ML-HSE06 predicts that Mg3Te2S [Cc] has an estimated band gap of 3.29 eV. ML-r2SCAN+rVV10 with HSE06 band edges gives the cubic PbSe (100)/orthorhombic BaSiN2 (010) heterointerface a valence offset (film less substrate) of -0.47 eV. ML-r2SCAN with HSE06's shift predicts that amorphous Si51Al24Zr13B12 oxynitride with 15% N (remark: a learned potential made the glass; this method failed a lab check) has an estimated Tauc gap of 4.82 eV. ML-HSEsol gives BaSnHf2Se2S4 [Pmn2_1] (remark: without LO-TO splitting) a highest zone-center phonon frequency of 373 cm-1.